Estimates, from a fitted model

# ML-estimated band gap [eV]; ML-estimated incompressibility [GPa]; ML-estimated static dielectric constant ε_s; ML-estimated optical dielectric constant
CuB4O7: 4.06 196 6.9 3.2
Ba2InTa0.96Nb0.04O6: 4.08 156 25 4.3
Ta0.08Li4P1.92O7: 7.25 49.4 5.7 2.4
La2VMnSe6 (lanthanum vanadium manganese selenide): 0.45 67 23 11
Al0.4In0.6CuSe2 (aluminum indium copper selenide): 1.50 62 10 7.1
InGeAsSe: 0.81 35.8 14 10
copper stannate: 2.73 90 11 4.3
Cu0.892Ga5.433Bi0.07Se7.605: 1.83 46.0 11 7.0